# Surrogate-model predictions for possibly hypothetical materials (not simulated directly)

With ML-r2SCAN+rVV10, we obtain for triclinic Sn₃Mg₂Se₃F₇ (space group P1̄, #2) a cohesive energy Ec of 4.27 eV atom⁻¹.
With ML-r²SCAN, we obtain for La2AlGa8 (space group P4/mmm) a cohesive energy Ec of 3.51 eV atom⁻¹.
Calculations on triclinic Sn₂Ba₅ (space group P1̄, #2) with ML-r²SCAN yield a cohesive energy Ec of 3.01 eV atom⁻¹.
With ML-r²SCAN, we obtain for orthorhombic Al₂Ag₃Y (space group Cmcm, #63) a cohesive energy Ec of 3.59 eV atom⁻¹.
Calculations on tetragonal IrHg₂Zr₃CaBa₃ (space group I4/mmm, #139) with ML-r2SCAN+rVV10 yield a cohesive energy Ec of 3.93 eV atom⁻¹.
Calculations on tetragonal Mn₂RuZr (space group P4/mmm, #123) with ML-r²SCAN yield a cohesive energy Ec of 4.85 eV atom⁻¹.
Calculations on Na2LiFeO3 (space group Cmme) with ML-r²SCAN yield a cohesive energy Ec of 4.19 eV atom⁻¹.
With ML-r2SCAN+rVV10, we obtain for orthorhombic Hg₂SiTe₄ (space group Pccn, #56) a cohesive energy Ec of 2.42 eV atom⁻¹.
With ML-r²SCAN, we obtain for orthorhombic NiCu₇Ga₄Y₃ (space group Amm2, #38) a cohesive energy Ec of 4.12 eV atom⁻¹.
With ML-r2SCAN+rVV10, we obtain for monoclinic AlTm₂Te₄ (space group C2/m, #12) a cohesive energy Ec of 4.42 eV atom⁻¹.
Calculations on hexagonal Hg₂Ag₂IrNi₂ (space group P6̄m2, #187) with ML-r²SCAN yield a cohesive energy Ec of 3.09 eV atom⁻¹.
Calculations on Pd3Ir2Cu (space group Fddd) with ML-r²SCAN yield a cohesive energy Ec of 5.05 eV atom⁻¹.
Calculations on tetragonal Au₃RuLa₂Ge₄ (space group P4̄m2, #115) with ML-r²SCAN yield a cohesive energy Ec of 4.61 eV atom⁻¹.
With ML-r²SCAN, we obtain for tetragonal AlScSi (space group I4mm, #107) a cohesive energy Ec of 4.61 eV atom⁻¹.
Calculations on rhombohedral Sc₃BiO₆ (space group R3, #146) with ML-r²SCAN yield a cohesive energy Ec of 6.32 eV atom⁻¹.
With ML-r²SCAN, we obtain for hexagonal CaYCu₃Ge₃Au₃ (space group P6̄2m, #189) a cohesive energy Ec of 4.04 eV atom⁻¹.